- LaCrO4 (lanthanum chromate(V)) (space group I41/amd, #141): ML-r2SCAN+U shifted to the HSE06 gap birefringence at 589 nm 0.20
- TiBeCrIrCl10 (space group Cm, #8): ML-r2SCAN+U+rVV10 shifted to the HSE06 gap birefringence at 589 nm 0.25
- ZnCoF6 (space group P-1): ML-r2SCAN+U shifted to the HSE06 gap birefringence at 589 nm 0.07
- RbUSeOF (space group P321, #150): ML-r2SCAN shifted to the HSE06 gap + spin-orbit coupling birefringence at 589 nm 0.4
- RbPaSe2S (space group P4/mmm, #123): ML-r2SCAN+rVV10 shifted to the HSE06 gap birefringence at 589 nm 0.25
- CdIn4P4Se (space group R3m): ML-r2SCAN+rVV10 shifted to the HSE06 gap birefringence at 589 nm 0.05
- BBiCr2O6 (space group R3, #146): ML-r2SCAN+U shifted to the HSE06 gap birefringence at 589 nm 0.04
- CsSrAsTe3 (space group P21/c, #14): ML-r2SCAN+rVV10 shifted to the HSE06 gap birefringence at 589 nm 0.8